Surrogate-model predictions for known or invented materials (not calculations)

ML-DFT-r2SCAN gives H2Os3Pt3O12 (space group F-43m) an E_form of -0.82 eV atom⁻¹. ML-DFT-r2SCAN predicts that the (112) surface of SnGa2MoAu8 (space group P42/mmc) has an E_vac − EF of 4.70 eV. ML-DFT-r2SCAN gives Au4Pt9Ba (space group I4/mcm) an electrical resistivity at 300 K of 33.1 micro-ohm cm. ML-r²SCAN+rVV10 predicts that LaY10SnSe8 (space group Pm) has a free-carrier plasma frequency of 3.04 eV. ML-DFT-r2SCAN gives the amorphous HfO2/SnIr interface (remark: a learned potential made the glass) an unrelaxed work of separation of 0.55 J/m2. ML-r²SCAN with hybrid band edges predicts that an amorphous Hf0.7Si0.3O1.71N0.19/monolayer WS2 gate stack (remark: a learned potential made the glass; this method failed a lab check) has a conduction-edge offset (insulator relative to the semiconductor) of 1.85 eV. ML-r²SCAN+rVV10 predicts that amorphous Ga42Se33Zn13Sn12 oxide (remark: a learned potential made the glass) has a formation energy per atom of -1.66 eV atom⁻¹. ML-DFT-r2SCAN predicts that Cu5Lu4Ge6 (space group Cmc21) has an E_form of -0.58 eV atom⁻¹.